Surrogate-model predictions for known or invented materials (not calculations).

formula, functional, remark, result
"monoclinic In6S7(001)/orthorhombic CaSc2O4(001) heterointerface, coincidence cell 2", ML-r2SCAN+rVV10 with HSE06 band edges, -, valence band step from CaSc2O4 to In6S7 2.25 eV
orthorhombic GeS(001)/monoclinic BiS2(10-1) heterointerface, ML-r2SCAN+rVV10 with HSE06 band edges, -, valence band step from BiS2 to GeS 0.53 eV
Pa-3 MgSe2(100) on F-43m GaAs(110), ML-r2SCAN+rVV10 with HSE06 band edges, -, valence band step from GaAs to MgSe2 -0.76 eV
orthorhombic Y3TaO7(010)/cubic Ge(100) heterointerface, ML-r2SCAN+rVV10 with HSE06 band edges, -, valence band step from Ge to Y3TaO7 -3.26 eV
γ-AgI(110)/tetragonal SnO2(110) heterointerface, ML-r2SCAN+rVV10 with HSE06 band edges, -, valence band step from SnO2 to AgI 2.44 eV
PbFCl-type NdOCl(001)/tetragonal RbN3(112) heterointerface, ML-r2SCAN+rVV10 with HSE06 band edges, 4f levels left out, valence band step from RbN3 to NdOCl -1.23 eV
cubic GaN(110)/hexagonal GaN(10-10) heterointerface, ML-r2SCAN+rVV10 with HSE06 band edges, -, valence band step from the substrate to the film -0.09 eV
tetragonal SnO(001)/PbFCl-type BaHBr(101) heterointerface, ML-r2SCAN+rVV10 with HSE06 band edges, -, valence band step from BaHBr to SnO 2.05 eV